- Cd2In2Se5 (P21): ML-r²SCAN and r²SCAN+rVV10 εs 10
- MgV2Se3 (#194): ML-r²SCAN and r²SCAN+rVV10 εs 13
- potassium nitrate (KNO3) (#167): ML-r²SCANh εs 4.8
- lanthanum indate (LaInO3) (#62): ML-DFT (r2SCAN) εs 24
- BaLaFeMoO6 (#107): ML-r²SCAN+U, with HSE06's ε∞ εs 40
- LiLuBr4 (P4/nbm): ML-DFT (r2SCAN) εs 8
- Sr2YBiO6 (#14): ML-DFT (r2SCAN) εs 18
- KAu3SeS (#156): ML-r²SCAN and r²SCAN+rVV10 εs 9
- Hf2ZrO6 (#14): ML-r²SCAN0 εs 18
- TbGaO3 (Pnma): ML-DFT (r2SCAN) εs 18
- Ca9Mg2MoO11 (Pnma): ML-PBE0 εs 13
- Cs2V2(CuO3)3 (I213): ML-DFT (r2SCAN) εs 9
- Na18Mg2BeS4O8 (#15): ML-DFT (r2SCAN) εs 8
- MgPtTeO6 (#163): ML-DFT (r2SCAN) εs 10
- Zn5Te4Se (#156): ML-r²SCAN and r²SCAN+rVV10 εs 10
- K10Ni5Sn2Ge3O20 (#1): ML-DFT (r2SCAN) εs 9
- ScTiVO4 (#19): ML-r²SCAN, with HSE06's ε∞ εs 17
- Ba6PdSe5 (#12): ML-r²SCAN and r²SCAN+rVV10 εs 13
- Sc2InFe2CuO7 (Ccc2): ML-DFT (r2SCAN) εs 17
- Zn2Te5 (#113): ML-r²SCAN and r²SCAN+rVV10 εs 18
- Sr2(SiN2)F2 (#164): ML-DFT (r2SCAN) εs 12
- Sr8Cr7WO32 (P1): ML-DFT (r2SCAN) εs 10
- Mg6AlB2N3O6 (#139): ML-r²SCAN+U, with HSE06's ε∞ εs 12
- Ce2TeSe2 (#160): ML-r²SCAN+rVV10 εs 18
- Sr2V7GaO21 (Pbcn): ML-r²SCAN+U, with HSE06's ε∞ εs 12
- V2O5 (P21/m): ML-r²SCAN+rVV10 εs 32
- Hg2SnSe4 (#82): ML-r²SCANh εs 16
- Ba3Al(BO3)3 (#148): ML-DFT (r2SCAN) εs 10
- Sr4Te3S (P-43m): ML-r²SCAN+rVV10 εs 7
- Ba4As2O (#139): ML-r²SCAN and r²SCAN+rVV10 εs 46
- Al4Zn2Cd2SnGe3As12 (#82): ML-DFT (r2SCAN) εs 14
- KTlBrClF8 (#140): ML-DFT (r2SCAN) εs 10